## NaBaTiNbO6 in R3m, (0001)-oriented surface
an ML model of the study of adsorption in HSE06 (starting from r2SCAN's structures) results
OH adsorption energy (HSE06): 1.93 eV

## Ti7B10C2 in Immm, (010)-oriented surface
ML-r2SCAN results
DFT-r2SCAN NH3 adsorption energy: -1.46 eV

## Ni3Pt4 in R3, (3-1-21)-oriented surface
ML-r2SCAN results
meta-GGA (r2SCAN) adsorption energy for *S: -1.94 eV

## Zr4NbN3 in Pm-3m, (100) surface
ML-r2SCAN results
meta-GGA (r2SCAN) adsorption energy for *H: -0.88 eV

## TlDyV2O8 in P4/nnc, (100)-oriented surface
an ML model of the study of adsorption in HSE06+D4 (starting from r2SCAN's structures) results
ΔE_ads(OH) at the HSE06-D4 level: 2.22 eV

## PbBr in Pccm, (120) surface
an ML model of the study of adsorption in HSE06+D4 (starting from r2SCAN+rVV10's structures) results
ΔE_S* (HSE06+D4): 0.08 eV

## Li2SrSiTe4 in I-42m, (105) surface
ML-RPBE results
E_ads(H) from RPBE: 0.80 eV

## Rb2PtSeS in Imm2, (110)-oriented surface
an ML model of the study of adsorption in HSE06+D4 (starting from r2SCAN's structures) results
ΔE_H* (HSE06+D4): 0.16 eV

## Cu4AlSi in P3m1, (01-12)-oriented surface
ML-r2SCAN results
meta-GGA (r2SCAN) adsorption energy for *C: 3.31 eV

## DyGaAl in P63/mmc, (0001)-oriented surface
an ML model of the study of adsorption in HSE06 (starting from r2SCAN+rVV10's structures) results
CO adsorption energy (HSE06): -1.78 eV

## Pd13Se24 in P-1, (110)-oriented surface
ML-r2SCAN results
meta-GGA (r2SCAN) adsorption energy for *H: -0.20 eV

## Hf6BeZn2Te4S8 in Pmc21, (110) surface
ML-RPBE results
E_ads(C) from RPBE: 3.11 eV